Learned estimates of DFT results for materials that may not exist (not simulated directly):

ML-r2SCAN gives Mo4V3 (No. 71) a cohesive energy of 5.36 eV per atom. ML-r2SCAN predicts that ZnNa2GeTe4 (No. 82) has a ΔE_f with SOC of -0.56 eV per atom. ML-r²SCAN+rVV10 predicts that CrLa2N (No. 71) has a mean atomic volume of 23.2 Å³ per atom. ML-r2SCAN predicts that TaLi7O6 (No. 146) has a maximum thickness-mode electromechanical coupling coefficient k_t² of 2.73 %. ML-r2SCAN predicts that In2PtPd3La2 (No. 156) has an absorptive part of the interband relative permittivity at 0.75 eV of 45.3. ML-r2SCAN predicts that CoUZr9Si6Ge (No. 59) has an absorptive part of the interband relative permittivity at 1.5 eV of 24.3. ML-r²SCAN with HSE06 band edges predicts that As vacancy in ZnSiAsSb (I212121) (in the growth that favours it most) (remark: further charges may be stable) has an E_form at the VBM (q = +1) of 1.90 eV. ML-r2SCAN gives Pt9Sn5Mg3La3Ca3 (No. 119) an absorptive part of the interband relative permittivity at 0.75 eV of 40.8.